Formula, Space group, Method, G [GPa]
Mg3 Nb5, I4/mcm, ML-r2SCAN+rVV10, 39.4